tantalum nitride (101̄1) [P6̄m2] contact to orthorhombic silver metagermanate (011); ML-r2SCAN+rVV10 with HSE06 band edges (remark: this method failed a lab check); n-type barrier height: -0.22 eV